Machine-learning estimates for possibly hypothetical materials (not simulated directly)

crystal & space group & system & method & remark & result \\
\hline
rubidium gold antimonide Rb$_{2}$AuSb & Cmcm & rubidium vacancy defect & ML-DFT-HSE06 & further charges may be stable & (0/−) CTL above the VBM 0.2 eV \\
Pb(001) on a CdF$_{2}$(111) substrate & - & - & ML-r2SCAN+rVV10 with HSE06 band edges & - & Schottky barrier to the conduction band 0.2 eV \\